Estimates, from a fitted model

Columns: ML-estimated hardness [GPa]; ML-estimated shear modulus G [GPa]; ML-estimated enthalpy of formation ΔH_f [eV/atom]; ML-estimated volume per atom [Å³/atom]; ML-estimated highest optical phonon frequency [cm⁻¹]
EuBeSiAgSb3: 3.27 23.1 -0.38 25 460
Eu2Bi3Sb3Pt6Pb: 3.89 31.2 -0.65 23 190
AgI2 (Pbca): 0.498 6.6 -0.20 34 160
NdY2NbO7: 8.5 76 -3.64 13.5 850
Lu2Mo2O7: 12.1 81 -2.88 11.9 740
CMo0.82Ti0.18: 24.2 213 -0.34 10.3 730
Yb3Ge: 1.38 20.4 -0.54 29 150
Ir4Mn3: 5.0 147 -0.24 13.8 250
ZnFe2Se3 (P-3m1): 1.86 20.1 -0.52 21 280
CaBr6: 0.51 4.62 -1.02 34 280
Hg2.94N0.06S2Cl2: 0.52 9.9 -0.53 25 440
Nd4In2Se7S2: 2.62 29.1 -1.68 25 270
AuNiCoFe: 2.04 54 -0.01 12.8 250
CoCr2C: 9.5 112 -0.10 9.8 590
Au0.87Sb0.13: 1.66 18.4 0.01 17.9 140
TaRu2: 8.0 99 -0.21 15.0 250
orthorhombic Ge2V2O (Cmc21): 6.6 58 -0.94 14.0 490
Pd2Mn2CS4: 2.66 19.9 -0.50 18.4 1000
Ni6Tl2Li3: 3.01 35.6 -0.08 13.5 380
hexagonal B1.07Si0.03Rh (P63/mmc): 15.8 115 -0.43 10.0 660
Cd2La: 1.68 21.6 -0.37 27 130
HfTmB4: 15.8 195 -0.96 10.6 820
CuY3SiSe7: 4.34 30.5 -1.52 23 420
Na3Cs3Sb2Se3S3: 0.91 9.0 -1.08 33 310